Estimates for ideal, clean interfaces

compound, theory, remark, work of separation [J/m2]
P-3m1 MgBr2(0001) on P3121 GaAsO4(0001), ML-r2SCAN+rVV10, -, 0.28
I4/mcm Zr2Ni(110) on Im-3m Na(111), ML-r2SCAN+rVV10, -, 1.23
P6/mmm BaAg5(10-10) on R-3m Sr2NI(10-14), ML-r2SCAN+rVV10, this method failed a lab check: work of separation, 0.76
P63/mcm Hf5Ge3(0001) on top of Pm-3m LaMg(100), ML-r2SCAN+rVV10, -, 2.38
Pm-3m TmAu(111) on top of P42/mnm TaO2(100), ML-r2SCAN+rVV10, -, 1.93
P213 PdGa(111) on top of Fm-3m SrF2(111), ML-r2SCAN+rVV10, this method failed a lab check: work of separation, 0.59
Pm-3m SmRh(111) on P4/mmm CuAu(001), ML-r2SCAN+rVV10, -, 3.38
Al(001) on SrO(110), ML-r2SCAN+rVV10, this method failed a lab check: a work of adhesion's change between two substrates, 1.6
I4/m Nb4N5(001) on top of Pnnm RuSb2(101), ML-r2SCAN+rVV10, this method failed a lab check: work of separation, 1.55
Fd-3m Bi2Ru2O7(110) on Pm-3m TiRe(110), ML-r2SCAN+rVV10, -, 4.17
Pm-3m VRh3(100) on top of P4/mmm FePt(100), ML-r2SCAN+rVV10, -, 5.33
P-421m AgYTe2(001) on I-43d Sc4C3(100), ML-r2SCAN+rVV10, -, 1.74
I4/mmm Y2BiO2(001) on top of Amm2 BaTiO3(010), ML-r2SCAN+rVV10, this method failed a lab check: work of separation, 1.71
Fm-3m TaN(100) on top of P21/m Zn3Mo2O9(101), ML-r2SCAN+rVV10, this method failed a lab check: work of separation, 1.48
Pnma Mg2SiO4(101) on top of Fd-3m MgAl2O4(100), ML-r2SCAN+rVV10, -, 2.42
P-6m2 WN(10-10) on top of I-4 Ni3P(100), ML-r2SCAN+rVV10, -, 2.12